ML-r2SCAN meta-GGA gives SiO2/HfO2 (amorphous, oxide dipole layer with Ac/Gd = 75/25) (remark: a learned potential made the glass; this method failed a lab check; the HfO2 is largely crystalline) a ΔV_th of -0.579 V. ML-r2SCAN meta-GGA predicts that an amorphous SiO2/HfO2 stack with an oxide layer whose cations are 50% cerium and 50% tantalum at a combined areal density of 10.9×10¹⁴ cm⁻² (remark: a learned potential made the glass; this method failed a lab check; the HfO2 is largely crystalline) has a ΔV_th of -0.438 V.